Estimates for ideal, clean interfaces

According to estimated r2SCAN+rVV10, W(110) on MoB(110) (α-MoB type) (remark: this method has passed no lab check, and failed one on pairs that react) has a work of separation of 4.73 J/m².
According to estimated r2SCAN+rVV10, NdTe(100) on a Zr$_{3}$GeO$_{8}$(001) substrate (remark: this method failed a lab check: work of separation) has a work of separation of 1.46 J/m².
At the estimated r2SCAN+rVV10 level, Ti$_{2}$N(210) on a MgBe$_{2}$N$_{2}$(10$\bar{1}$1) substrate (remark: this method failed a lab check: work of separation) shows a work of separation of 2.77 J/m².
According to estimated r2SCAN+rVV10, P6/mmm TaB2(0001) on I4/mmm Ba2PbO4(112) (remark: this method failed a lab check: work of separation) has a work of separation of 3.32 J/m².
According to estimated r2SCAN+rVV10, ThNi$_{2}$(0001) on a CoSi(111) substrate has a work of separation of 4.25 J/m².
According to estimated r2SCAN+rVV10, Hf$_{3}$Si$_{2}$(100) on a Pd$_{7}$Se$_{4}$(010) substrate has a work of separation of 4.03 J/m².
According to estimated r2SCAN+rVV10, cubic NbN(100) on a Sr$_{4}$P$_{2}$O(001) substrate (remark: this method failed a lab check: work of separation) has a work of separation of 0.88 J/m².
At the estimated r2SCAN+rVV10 level, Pnnm Ti2Se(100) on Fm-3m Rb2O(110) (remark: this method failed a lab check: work of separation) shows a work of separation of 1.23 J/m².
At the estimated r2SCAN+rVV10 level, Ti(0001) on Si$_{3}$N$_{4}$(0001) (β-silicon nitride structure) (remark: this method failed its lab check) shows a work of separation of 4.47 J/m².
At the estimated r2SCAN+rVV10 level, InGaSb$_{2}$(001) [zincblende (100)] on an Ar(111) substrate shows a work of separation of 0.14 J/m².
At the estimated r2SCAN+rVV10 level, Pbcn Mo2C(101) on Pnma MoGe2(001) shows a work of separation of 4.29 J/m².
At the estimated r2SCAN+rVV10 level, Fe(110) on Hf-terminated HfB$_{2}$(0001) (aluminium diboride type) (remark: this method has passed no lab check, and failed one on pairs that react) shows a work of separation of 4.87 J/m².
According to estimated r2SCAN+rVV10, P6/mmm LaCu2(10-11) on P-1 HfZrO4(101) [baddeleyite (-101)] (remark: this method failed a lab check: work of separation) has a work of separation of 1.74 J/m².